AgCuZnSnSe4 in I-4, nitrogen substitutional on selenium (NSe), growth conditions most conducive to defect formation; ML-r²SCAN+rVV10 with HSE06 band edges (remark: further charges may be stable); ΔH_f (E_F = E_VBM + E_g/2) 3.17 eV
ScSiTe3 in P-31m, antimony substitutional on tellurium (SbTe), growth conditions most conducive to defect formation; ML-r²SCAN+rVV10 with HSE06 band edges (remark: further charges may be stable); ΔH_f (E_F = E_VBM + E_g/2) 1.48 eV
magnesium boron nitride (Mg3BN3) in P4/mmm, beryllium substitutional on boron (BeB); an ML model of the study of a defect (r²SCAN, against HSE06's band edges, with one trapped carrier's self-interaction removed) (remark: further charges may be stable); defect formation energy (DFE) with E_F at the center of the band gap, under defect-favoring growth conditions 0.29 eV
MgSe in F-43m, F on Se's site, in the growth that favours it most; ML-r²SCAN with HSE06 band edges (remark: further charges may be stable); ΔH_f (E_F = E_VBM + E_g/2) 0.95 eV